| Formula | Method | Remark | Result |
|---|---|---|---|
| In0.125Ga0.875Sb/InAs0.125P0.875 heterojunction, coherently strained to (110)-oriented InP | ML-HSE06 + spin-orbit coupling | this method failed a lab check | conduction-band offset (InAs0.125P0.875 minus In0.125Ga0.875Sb) -0.33 eV |
| In0.625Ga0.375As0.9375P0.0625/In0.25Ga0.75As0.25Sb0.75 on InP(001) | ML-HSE06 + spin-orbit coupling | this method failed a lab check | conduction-band offset (In0.25Ga0.75As0.25Sb0.75 minus In0.625Ga0.375As0.9375P0.0625) 0.56 eV |